amorphous GaSbTe (atomic ratio Ga:Sb:Te = 18:39:43) / ML-r2SCAN+D3 (remark: a learned potential made the glass) / energy of formation -0.10 eV/atom